Machine-learning estimates, not calculations

## rutile TiO2 [P42/mnm], migration of the Zn(Ti)–V(Ti) pair, charge state -4
ML-predicted hybrid DFT (HSE06) results
migration barrier: 1.74 eV